| crystal | space group | theory | remark | result |
|---|---|---|---|---|
| W (110)/Ga2O3 (100) (β-gallia type) interface | - | ML-r²SCAN+rVV10 | this method failed a lab check | interface separation energy 1.59 J m⁻² |
| face-centered cubic Al (110)/ReO3-type UO3 (110) interface | - | ML-r²SCAN+rVV10 with HSE06 band edges | this method failed a lab check | n-type SBH 0.35 eV |
| Ir2Nb5V | P-4m2 | ML-r²SCAN | - | plasma frequency 3.90 eV |
| CoAl(110) on PbF2(110) (fluorite structure) | - | ML-r²SCAN+rVV10 | this method failed a lab check | interface separation energy 0.78 J m⁻² |